- triclinic I₃LuTb in No. 1: ML-HSE06 (remark: 4f levels left out) predicted band gap 1.0 eV
- orthorhombic AsCsO₄Pb in No. 62: ML-HSE06 predicted band gap 5.0 eV
- triclinic F₂₂Fr₃Rb₆Sb₃Sc₂ in No. 2: ML-HSE06 predicted band gap 4.2 eV
- tetragonal AlBeMoN₃ in No. 122: ML-DD-RSH-CAM predicted band gap 1.2 eV
- trigonal Au₂Mn₂O₅ in No. 164: ML-HSE06 predicted band gap 0.0 eV
- orthorhombic Co₃SiSn in No. 38: ML-HSE06 predicted band gap 0.0 eV
- monoclinic InLiSSe in No. 12: ML-HSE06 predicted band gap 2.6 eV
- monoclinic NaO₆Sr₃W in No. 15: ML-HSE06 predicted band gap 1.3 eV
- monoclinic Ge₃In₁₀Na₂Te₁₉ in No. 5: ML-HSE06 predicted band gap 1.5 eV
- orthorhombic Ca₆Hf₆N₁₃PZn₃ in No. 63: ML-HSE06 predicted band gap 1.1 eV
- trigonal AsBi₃Mg₆ in No. 164: ML-HSE06 predicted band gap 0.5 eV
- monoclinic H₈N₃O₂P in No. 14: ML-HSE06 predicted band gap 6.4 eV
- MoI3 in P63/mcm: ML-HSE06 predicted band gap 2.6 eV
- Nb30Al2Ga3Cu5 in Pm-3: ML-HSE06 predicted band gap 0.0 eV
- MnGaSnO5 in Pnnm: ML-HSE06 predicted band gap 3.1 eV
- YNiAsO in P4/nmm: ML-HSE06 predicted band gap 0.0 eV